Surrogate-model predictions

## cuprite (Cu2O), Mn substituting for Cu directly beside Ge on the Cu sublattice
ML-predicted HSE06 results
reaction energy gain for Ge_Cu(+1) + Mn_Cu(+1) → Ge_Cu–Mn_Cu(+2): -0.33 eV

## alpha-quartz GeO2, substitutional Al on the Ge site and Ti occupying one Ge site side by side
estimated HSE06 results
neutral complex dissociation energy: 0.21 eV

## InGaZnO4 in P2/m, Al-on-Zn substitution and a single Ca atom replacing Ga side by side, an ordered alloy
surrogate HSE06 results
energy gain upon Al_Zn(+1) + Ca_Ga(-1) → Al_Zn–Ca_Ga(0): 0.43 eV

## diamond cubic Si, Mg_Si-Sb_Si complex
ML-HSE06 results
binding energy of the complex formed via Mg_Si(-1) + Sb_Si(+1) → Mg_Si–Sb_Si(0): 0.91 eV

## HfZrO4 in Pc, Fe on Hf's site next to Si on Hf's site, an ordered alloy
estimated HSE06 results
binding energy associated with Fe_Hf(+1) + Si_Hf(+1) + h⁺ → Fe_Hf–Si_Hf(+3): 0.31 eV

## 4H-SiC, interstitial N beside F substituting for Si
ML-predicted HSE06 results
complex binding energy with E_F at mid-gap: 3.4 eV

## wurtzite GaN, Fe_Ga substitution paired with an O_i interstitial
ML-predicted HSE06 results
association energy for Fe_Ga(0) + O_i(-2) → Fe_Ga–O_i(-2): 0.42 eV

## β-Si3N4, first-neighbour pair formed by Ti substituting for Si and the Na_i defect
estimated HSE06 results
neutral-state association energy: 2.58 eV